README: all listed values are machine-learned estimates of what the stated method would give and should not be cited as calculations or measurements. Some random noise has been added.

Surrogate r2SCAN predicts the relaxed separation work for the Mo(110)/anti-anatase-type Mo2N(001) stack with C at a coverage of 2/3 ML between the layers (remark: not checked against measurements) to be 2.6 J/m².
According to surrogate HSE06, the association energy (energy released on pairing, with all species neutral) for the H-on-Sb substitution and substitutional Ni on the Ga site in adjacent positions in the GaSb (F-43m) lattice equals 0.19 eV.
Density functional theory with surrogate HSE06 puts the defect-defect binding energy for an interstitial Ti atom directly beside the Cl-on-Se substitution in zinc-blende ZnSe (remark: all defects neutral) at 0.43 eV.
For a system consisting of the 1NN complex of the Bi-on-Al substitution with an interstitial Hf atom in rhombohedral LaAlO3, the surrogate HSE06 pair stabilization energy (energy saved by combining two neutral defects into a neutral complex) is 1.9 eV.
In the surrogate HSE06 description of the complex formed when the Cl interstitial joins a dopant-vacancy complex of composition Sb3V in Si (Fd-3m), the incremental binding energy (separate cluster and interstitial minus the combined complex, all neutral) is 2.2 eV.
For the Ba-on-Sr substitution next to interstitial Cu in tetragonal SrTiO3, surrogate HSE06 gives the association energy (energy released on pairing, with all species neutral) as 0.3 eV.
Turning to silicon with the Re-on-Si substitution sitting right next to the S interstitial, the surrogate HSE06 pair binding strength (energy by which the neutral pair lies below its separate neutral constituents) amounts to about 0.9 eV.
We report the surrogate r2SCAN interface segregation energy (referenced to the dopant inside the semiconductor, negative if the best interface site attracts it) for the S interstitial at the Sc/Ge(110) interface (remark: an idealized interface) as -3.7 eV.
We consider Ti-ended 211 MAX-type Ti2SC(0001) coated with Ag(001), with 3.8 atoms of S per square nanometre at the boundary (remark: this method has passed no lab check, and failed one on pairs that react), for which the surrogate r2SCAN+rVV10 impurity-modified work of separation is 1.3 J/m2.
Checked the surrogate HSE06 incremental binding energy (separate cluster and interstitial minus the combined complex, all neutral) for Mo at an interstitial site trapped by the P4V complex in Si and got 2.0 eV.
For an overlayer of Cd(0001) on V-ended SrVO3(001) (cubic perovskite structure) with Cl at an areal density of 12.3 nm^-2 at the buried interface (remark: this method has passed no lab check, and failed one on pairs that react), the impurity-modified work of separation expected from surrogate r2SCAN+rVV10 is about 1.1 J/m².
Modelling the Fe(110)/Sn-ended 211 MAX-type Zr2SnC(0001) junction incorporating O at an areal density of 11.7 nm^-2 (remark: this method has passed no lab check, and failed one on pairs that react) with surrogate r2SCAN+rVV10, one finds that the work of separation after relaxation is about 0.6 J/m2.
For the Ag interstitial immediately neighbouring Ga substituting for In in zinc-blende InP, the surrogate HSE06 binding energy (separated minus paired, all defects neutral) is 0.7 eV.
With exchange and correlation described by surrogate r2SCAN+rVV10, the interfacial work of separation (both surfaces relaxed, impurity retained by the one that binds it more strongly) for the interface between Sb(0001) and MnP-type NiGe(011) containing 3.5 atoms of F per square nanometre (remark: this method has passed no lab check, and failed one on pairs that react) is 0.7 J/m2.
Surrogate r2SCAN puts the relaxed film-substrate work of separation for Al3Sc(111) on SiO2(001) (α-cristobalite structure) with N at a dose of 8.3e14 cm^-2 trapped beneath the film (remark: not checked against measurements) at 2.2 J/m².
